ML estimates for known or invented materials.

Compound & Symmetry & System & Functional & Lattice thermal conductivity at a grain size of 100 nm [W/(m K)] \\
\hline
orthorhombic AgNbO3 & Pna21, orthorhombic & 300 K & ML-r2SCAN & 1.86 \\
Ba4As2UO12 & P-3 & at 300 K & ML-r2SCAN & 1.25 \\
orthorhombic Gd3WO6 & Cmc21, orthorhombic & 300 K & ML-r2SCAN & 3.31 \\
Ca2BiScO6 & P21/c & at 300 K & ML-r2SCAN & 2.85 \\
orthorhombic FeSi2 & Cmcm, orthorhombic & 300 K & ML-r2SCAN & 18.0 \\
orthorhombic Zn2Ga2O5 & Pna21, orthorhombic & 300 K & ML-r2SCAN & 3.94 \\
ThZr3O8 & P-1 & at 300 K & ML-r2SCAN & 3.65 \\
orthorhombic RbSr2PaH2Br8 & Fdd2, orthorhombic & 300 K & ML-r2SCAN & 0.344 \\
Ba2CuF6 & P4/nmm & at 300 K & ML-r2SCAN+U & 1.10 \\
monoclinic BaSr2Ca15S18 & C2/m, monoclinic & 300 K & ML-r2SCAN+rVV10 & 3.85 \\
orthorhombic LiTmGeO4 & Pbcn, orthorhombic & 300 K & ML-r2SCAN & 2.78 \\
monoclinic K2BeSiS4 & P2/c, monoclinic & 300 K & ML-r2SCAN+rVV10 & 1.19 \\
monoclinic Cs10Si4Te2Se & Cm, monoclinic & 300 K & ML-r2SCAN+rVV10 & 0.330 \\
cubic In8SbAs7 & F-43m, cubic & 300 K & ML-r2SCAN+rVV10 & 5.6 \\
Sr6HoSc(BO3)6 & R-3 & at 300 K & ML-r2SCAN & 1.39 \\
monoclinic NaGeNbO5 & P21/c, monoclinic & 300 K & ML-r2SCAN & 2.10 \\
tetragonal CeMnSbO & P4/nmm, tetragonal & 300 K & ML-r2SCAN & 3.23 \\
YCrSn6Ge6N19 & C2/c & at 300 K & ML-r2SCAN & 4.6 \\
Ga2CoCrS6 & P21/c & at 300 K & ML-r2SCAN+U & 4.4 \\
monoclinic LiP4N7 & C2/c, monoclinic & 300 K & ML-r2SCAN & 12.4 \\
trigonal BaPtF6 & P-31c, trigonal & 300 K & ML-r2SCAN & 1.06 \\
rhombohedral La5Bi3Al8O24 & R3, rhombohedral & 300 K & ML-r2SCAN & 2.18 \\
TiSe3O & P1 & at 300 K & ML-r2SCAN+rVV10 & 1.71 \\
orthorhombic Rb2WS4 & Pnma, orthorhombic & 300 K & ML-r2SCAN+rVV10 & 0.403 \\